Approximate values from a learned model (not first-principles results):

Formula	Space group	System	Theory	Remark	Result
K2Te(111)/BaSnO3(110) interface, fit 2	-	-	ML-r2SCAN+rVV10	-	interface dipole -1.5 eV
GaP(001) contacted by Hf2Pd	-	-	ML-r2SCAN with HSE06 band edges	this method failed a lab check	barrier height ΦBp 1.3 eV
Ca2NiN2 (calcium nickel nitride)	I4/mmm	at 300 K	ML-r2SCAN	-	lattice thermal conductivity along the c axis 17 W/(m K)
Hf2MgGa4Co3Ni5Rh2	Cmm2	-	ML-r2SCAN	-	N(EF) 0.38 per eV per atom
HfRh2GaB (hafnium rhodium gallium boride)	P4/mmm	-	ML-r2SCAN	-	resistivity–mean free path product along the worst axis 54 ×10⁻¹⁶ Ω m²
Lu(TeO3)F	P2_1/m	-	ML-HSE06	-	optical reflectivity at photon energies below Eg 0.07
Np4Ti9In6Co3S30	R-3m	-	ML-r2SCAN	-	Ranganathan–Ostoja-Starzewski anisotropy index 0.27
NdHfO2N	Pnma	at 300 K	ML-r2SCAN	-	cutoff frequency for 90% of the phonon heat transport 258 cm-1
LiTa3O8 (lithium tantalum oxide)	Ibam	at 300 K	ML-r2SCAN	-	median phonon mean free path for heat conduction 14 nm
Sr8GePd9Pt25	Cm	-	ML-r2SCAN	-	smallest intraband plasma frequency 1.9 eV
Li2AlFe6GeIr	P4/mmm	-	ML-r2SCAN	-	current spin polarisation P 59 %
Mg3Cu6Ge5Pb2S20	C2	fluorine at an interstitial site	ML-r2SCAN, against HSE06's band edges	-	depth of the defect's deepest level from the nearer band edge 0.5 eV
Cd(10-10)/Ni3Sn4(001) interface, fit 2	-	-	ML-r2SCAN+rVV10	-	smallest cross-interface atomic separation 2.6 Å
Y5Sc3 intermetallic	I4/mcm	-	ML-r2SCAN	-	vibrational Helmholtz free energy at 200 K -10 meV/atom
Sc6CdNi2 intermetallic	Immm	-	ML-r2SCAN	-	figure of merit ρλ along the optimal transport axis 25 ×10⁻¹⁶ Ω m²
BAs7Se4O24	P4/m	-	ML-r2SCAN+rVV10	-	vibrational Helmholtz free energy at 1000 K -194 meV/atom